Learned estimates of DFT results for possibly hypothetical materials.

Calculations on non-crystalline B$_{2}$O$_{3}$/Y$_{2}$O$_{3}$/Al$_{2}$O$_{3}$-doped SiO$_{2}$ (11.8 mol% B$_{2}$O$_{3}$, 8.7 mol% Y$_{2}$O$_{3}$ and 3.7 mol% Al$_{2}$O$_{3}$) with ML-r2SCAN+rVV10 (remark: a learned potential made the glass) yield an average bond length of 1.737 Å.

Calculations on non-crystalline Se$_{45}$Sb$_{28}$Ge$_{27}$ with ML-r2SCAN+rVV10 (remark: a learned potential made the glass) yield an average bond length of 2.584 Å.

Calculations on amorphous Si31Te42Sn27 with ML-r2SCAN+rVV10 (remark: a learned potential made the glass) yield an average bond length of 2.671 Å.

With ML-r2SCAN+rVV10, we obtain for non-crystalline Si$_{0.44}$C$_{0.11}$N$_{0.2}$H$_{0.25}$ (2.202 g/cm3) (remark: a learned potential made the glass) an average bond length of 1.945 Å.

With ML-r2SCAN+rVV10, we obtain for non-crystalline B$_{2}$O$_{3}$-ZnO-TiO$_{2}$ (27.8 mol% TiO$_{2}$ and 26.6 mol% B$_{2}$O$_{3}$, balance ZnO) (remark: a learned potential made the glass) an average bond length of 1.783 Å.

Calculations on non-crystalline Si$_{0.73}$Al$_{0.16}$B$_{0.11}$O$_{1.5}$N$_{0.24}$ with ML-r2SCAN+rVV10 (remark: a learned potential made the glass) yield an average bond length of 1.640 Å.

Calculations on non-crystalline La$_{2}$O$_{3}$-Ta$_{2}$O$_{5}$ (48 mol% Ta$_{2}$O$_{5}$, balance La$_{2}$O$_{3}$) with ML-r2SCAN+rVV10 (remark: a learned potential made the glass) yield an average bond length of 2.287 Å.

With ML-r2SCAN+rVV10, we obtain for amorphous Si92B8 oxynitride with 80% N (remark: a learned potential made the glass) an average bond length of 1.703 Å.

Calculations on amorphous Zn43Sn43Mg14 oxide with ML-r2SCAN+rVV10 (remark: a learned potential made the glass) yield an average bond length of 2.036 Å.

With ML-r2SCAN+rVV10, we obtain for non-crystalline Al$_{0.45}$B$_{0.35}$Si$_{0.2}$O$_{1.18}$N$_{0.28}$ (remark: a learned potential made the glass) an average bond length of 1.669 Å.

With ML-r2SCAN+rVV10, we obtain for non-crystalline Te$_{40}$As$_{38}$Se$_{22}$ (remark: a learned potential made the glass) an average bond length of 2.581 Å.

With ML-r2SCAN+rVV10, we obtain for non-crystalline S$_{66}$Si$_{27}$As$_{4}$Ge$_{3}$ (remark: a learned potential made the glass) an average bond length of 2.159 Å.